mullite-type Al<sub>5</sub>O<sub>6</sub>(BO<sub>3</sub>), neutral O-site vacancy (V<sub>O</sub>), under oxygen-rich conditions
functional: ML-r²SCAN
formation energy before relaxation: 7.4 eV

Ca<sub>2</sub>MgAg<sub>3</sub>Zn<sub>4</sub> [P-4m2]
functional: ML-r²SCAN
reflectance (λ = 650 nm): 85.2 %

Al<sub>4</sub>Si<sub>8</sub>Ni<sub>3</sub>W<sub>9</sub> [P2]
functional: ML-r²SCAN
spin polarization P at the Fermi energy: -2 %

Mn2AlSn2 [Cmce]
functional: ML-r²SCAN
calculated density: 6.64 g/cc

Li<sub>15</sub>I<sub>2</sub>BrCl<sub>6</sub>O<sub>3</sub> [P2<sub>1</sub>/c]
functional: ML-r2SCAN+rVV10 shifted to the HSE06 gap
photon energy at which the direct absorption coefficient reaches 1 μm⁻¹: 5.68 eV

Hf3Be4In3Sn4P4 [Immm]
functional: ML-r2SCAN+rVV10
interband ε<sub>2</sub> at 1.5 eV: 24.4

GaBa2PS5 [Cmc21]
functional: ML-r2SCAN+rVV10
predicted smallest direct gap including spin–orbit coupling (SOC): 1.87 eV

AlNi<sub>18</sub>SbPt<sub>4</sub> [Pmm2]
functional: ML-r²SCAN
DOS at E<sub>F</sub>: 1.06 per eV per atom

Ta3B6PdRh2 [Amm2]
functional: ML-r²SCAN
interband ε<sub>2</sub> at 5 eV: 10.4

Zr<sub>4</sub>AuGe<sub>2</sub> [Cmcm]
functional: ML-r²SCAN
magnetic moment per atom: 0.000 μB/atom

FeRuO<sub>3</sub> [P2/m]
functional: ML-r²SCAN
saturation magnetic polarisation J<sub>s</sub>: 0.003 T

Y<sub>3</sub>Mn<sub>15</sub>Zn<sub>9</sub>Ir<sub>8</sub> [P-3m1]
functional: ML-r²SCAN
interband ε<sub>2</sub> at 2 eV: 21.4

NiPd<sub>2</sub>O<sub>2</sub>(UO<sub>4</sub>) [C2/c]
functional: ML-r2SCAN+U
longitudinal sound velocity: 5.27 km s⁻¹

Mg<sub>4</sub>Cu [I4/m]
functional: ML-r²SCAN
C<sub>13</sub>: 39 GPa

Mn4NbV9Sb4 [P-62m]
functional: ML-r²SCAN
average interband contribution to Im(ε) in the 800–2500 nm range: 39.0

Ca<sub>8</sub>N<sub>4</sub>Se [F-43m], at T = 300 K
functional: ML-r²SCAN
lattice component of thermal diffusivity: 1.72 mm²/s